Read every value below as a machine-learned estimate of what the stated method would give, not as a calculation or measurement. Some random noise has been added.

Question: For single-layer WSe2 with the Bi-on-Se substitution sitting right next to substitutional Br on the Se site, what is the binding energy (drop in energy from two distant neutral defects to one neutral pair) in surrogate HSE06? Answer: 1.6 eV.
The binding energy (positive if they attract) (between neutral defects) that surrogate HSE06 assigns to Na on La's site next to interstitial N in hexagonal La2O3 (P-3m1) is 1.2 eV.
For the P-Al pair (P_O–Al_i) in C-type Sc2O3, the binding energy (positive if they attract) (between neutral defects) at the surrogate HSE06 level of theory is 4.2 eV.
The surrogate HSE06 result for the pair binding energy (positive if bound) for neutral defects of a vacancy of O next to Ag on Sn's site in rutile SnO2 (P42/mnm) is 3.82 eV.
Turning to the S_O-Ta_i complex in hafnon (hafnium(IV) silicate), the surrogate HSE06 binding energy for neutral pair from neutral constituents (energy cost of separating the pair) amounts to 0.78 eV.
The surrogate HSE06 number for the binding energy (positive if they attract) (between neutral defects) of Nb on Hf's site next to interstitial W in monoclinic HfO2 (P21/c) is 0.9 eV.
Note that the surrogate HSE06 Eb (neutral defects, > 0 is attractive) for a defect pair of Zr substituting for Si and interstitial Mo in 4H-SiC (#186) is 0.99 eV.
The short answer is that the surrogate HSE06 pair binding energy (positive if bound) for neutral defects for the vacancy-titanium pair (V<sub>O</sub>–Ti<sub>Sn</sub>) in α-SnO (No. 129) is 0.1 eV.
For a substitutional silicon impurity at the oxygen site complexed with a substitutional tin impurity at the copper site in cuprite (Cu$_2$O), the association energy (> 0 is attractive) for neutral pair from neutral constituents expected from surrogate HSE06 is about 1.2 eV.
The predicted binding energy (positive if they attract) (between neutral defects) for a Br-for-O substitution paired with the Mo interstitial (Br<sub>O</sub>–Mo<sub>i</sub>) in beta-Ga<sub>2</sub>O<sub>3</sub> (C2/m), using surrogate HSE06, is about -1.24 eV.
Note on the complex formed by Te incorporated on the O sublattice and a Cu interstitial defect in rutile titanium(IV) oxide (#136): E_bind for neutral defects (energy cost of separating the pair) with surrogate HSE06 is -1.29 eV.
Surrogate HSE06 puts the binding energy (cost of moving the two defects far apart, all species neutral) for single-layer MoTe2 containing an adsorbed Ni atom and the C-on-Mo substitution as nearest neighbours at 2.60 eV.
Using surrogate HSE06, we find that the binding energy Eb (neutral pair from neutral constituents, positive if bound) for the Zn-vacancy pair (Zn_i–v_In) in CuAu-I ordered InGaAs2 (#115, alloy with ordered site occupancy) is 3.2 eV.
The E$_{bind}$ (neutral pair from neutral constituents, energy cost of separating the pair) that surrogate HSE06 assigns to Re substituting for Cu complexed with Nb substituting for Cu in cubic red copper oxide (Cu$_{2}$O) (Pn$\bar{3}$m, cubic) is 3.2 eV.
If surrogate HSE06 is used for the Si–Co complex (Si_O–Coᵢ) in tetragonal strontium titanate, the resulting binding energy (positive if they attract) (between neutral defects) is 2.6 eV.
According to surrogate HSE06, the binding energy (positive if they attract) (between neutral defects) for a Ti–Ge defect pair (Ti_i–Ge_Y) in cubic yttrium(III) oxide (Ia-3, #206) equals about 3.0 eV.
